Neural-network predictions for possibly hypothetical materials (not simulated directly)

A neutral V_Sr center in Sr3Mn6CuSb9Pt4 (space group Fmm2, #42) (Sr-rich) was studied in ML-r²SCAN, where its defect formation enthalpy ΔH_f equals 3.46 eV. Within ML-r2SCAN with HSE06 band edges, a Li_Ag center in AgPt2Se4 (space group P2/m, #10) (in the growth that favours it most) (remark: further charges may be stable) is found to have a ΔH_f (E_F = E_VBM + E_g/2) of 0.25 eV. Within ML-HSE06, Zn(NH3)CO3 (space group Pna21) is found to have an ε_∞ of 2.30. Within ML-r²SCAN, NbP (space group I41md, #109) is found to have a direction-averaged coefficient of linear thermal expansion (CLTE) at 300 K of 5.5 ppm/K. KAuS3 (space group C2/c, #15) (at 300 K) was studied in ML-r2SCAN+rVV10, where its κ_L (isotopically pure) equals 0.69 W/(m K). Within ML-r2SCAN+rVV10, Ba3La2YTe6 (space group C2/m, #12) is found to have an estimated energy gap of 0.00 eV. Within ML-PBEsol, BaMn2AsN2 (space group P21/m, #11) is found to have a shear modulus G of 25.0 GPa. Within ML-r²SCAN, Hf3Co on amorphous HfSiO4 (remark: a learned potential made the glass) is found to have a W_sep (unrelaxed) of 2.86 J/m². Within ML-r2SCAN with HSE06 band edges, the Nb6C5/ZnO(000-1) interface (remark: this method failed a lab check) is found to have a Schottky barrier to the conduction band of 0.12 eV. FeCoP metallic glass (atomic ratio Fe:Co:P = 81:9:10) was studied in ML-r²SCAN (remark: a learned potential made the glass), where its ρ equals 7.47 g/cm^3. MgBe8C3N2 (space group P-3m1, #164) was studied in ML-r²SCAN, where its CBM effective mass equals 0.46 m_0. C26H34N2O4 (space group P-1) was studied in ML-r2SCAN+rVV10, where its B_0 equals 12.6 GPa. A neutral V_O center in Ba2InAsO (space group P21/m, #11) (O-rich) was studied in ML-r²SCAN, where its defect formation enthalpy ΔH_f equals 4.89 eV. Sr4Th3UF8 (space group R-3m, #166) was studied in ML-HSE06, where its estimated energy gap equals 0.00 eV. β-Al0.25In0.25Ga1.5O3/β-AlIn0.25Ga0.75O3 on β-Ga2O3(010) was studied in an ML model of a dielectric-dependent hybrid with spin–orbit coupling (remark: this method failed a lab check), where its valence-band edge of β-Al0.25In0.25Ga1.5O3 above that of β-AlIn0.25Ga0.75O3 equals 0.09 eV. Zr3Ti6Al8Cu4 (space group Pmm2, #25) was studied in ML-r2SCAN, quasi-harmonic to first order, where its r²SCAN orientation-averaged coefficient of linear thermal expansion at 300 K equals 9.3 ppm/K. Within ML-r2SCAN+rVV10 with HSE06 band edges, the ZrSiO4(100) (zircon structure)–Os(0001) interface is found to have a Schottky barrier to the conduction band of 2.38 eV. Cd3In4Se9 (space group C2, #5) was studied in ML-r2SCAN+rVV10, where its B_0 equals 35.3 GPa. Within ML-r2SCAN+rVV10, Sc4Cr5WO24 (space group Cmm2) is found to have an E_f of -2.46 eV per atom. Zr3OsFe8(0001) surface (space group R3m, #160) was studied in ML-r²SCAN, where its S adsorption energy (r2SCAN) equals -3.24 eV. AcOsSb3 (space group Pbcm, #57) was studied in ML-r²SCAN, where its estimated energy gap equals 0.00 eV. Sr(SeH)F(0 1 3) surface (space group Pnma, #62) was studied in ML-r2SCAN+rVV10, where its γ_surf equals 0.45 J/m². Oxygen vacancy hopping in C9H15NO7 (space group P21, #4) (ion charge: -2, path: the easiest) was studied in ML-r2SCAN on a learned potential's paths, where its activation barrier for hopping equals 0.94 eV. Ca0.5Pb0.5SnO3/LaInO3 on KTaO3(001) was studied in an ML model of a dielectric-dependent hybrid with spin–orbit coupling (remark: this method failed a lab check), where its conduction-band edge of LaInO3 above that of Ca0.5Pb0.5SnO3 equals 1.01 eV. the NbSe2/1L WSSe (S side down) junction was studied in ML-r2SCAN+rVV10, where its W_ad (unrelaxed) equals 0.30 J/m². Within ML-r2SCAN+D3, a-AsSeS (atomic ratio As:Se:S = 58:10:32) (remark: a learned potential made the glass) is found to have a ΔE_form of 0.01 eV per atom. La9In2Ga4 (space group I4, #79) was studied in ML-r²SCAN, where its estimated energy gap equals 0.00 eV. Within ML-DD-RSH-CAM, a Zr_Y center in YBiCu2O2Se2 (space group P4mm, #99) (remark: further charges may be stable) is found to have a (+1/0) level relative to the valence band maximum of 1.43 eV. Within ML-r²SCAN, Sr-doped Ag at 550 K is found to have a GB segregation free energy of -0.92 eV. Within ML-HSE06 with spin–orbit coupling, In0.3125Al0.6875As0.25Sb0.75/In0.1875Ga0.8125Sb on GaSb(001) (remark: this method failed a lab check) is found to have a conduction-band edge of In0.1875Ga0.8125Sb above that of In0.3125Al0.6875As0.25Sb0.75 of -0.46 eV. KHSeO4 (space group P21/c, #14) (at 300 K) was studied in ML-r²SCAN, where its κ_L (isotopically pure) equals 0.80 W/(m K). Within ML-r²SCAN, crystalline Ti3Ru/HfO2 (remark: a learned potential made the glass) is found to have a W_sep (unrelaxed) of 4.19 J/m².